A fitted model's guesses for possibly hypothetical materials (not first-principles results).

We ran ML-DFT-r2SCAN on trigonal lithium hexafluorozirconate and found that its predicted least direct gap slope with log volume is -0.98 eV. When ordered SnTe0.5Se0.5 (#4) is calculated with ML-r2SCAN+rVV10, the cohesive energy is 3.38 eV/atom. When interstitial H in Na4Ta3NbO12 (R3) (in the growth that favours it most) is calculated with ML-r2SCAN with HSE06 band edges (remark: further charges may be stable), the formation energy with Fermi level at valence band top (charge 0) is 1.59 eV. We ran ML-HSEsol on AuIn17Sb6S36 (#6) and found that its net magnetic moment is 0.000 μB/atom.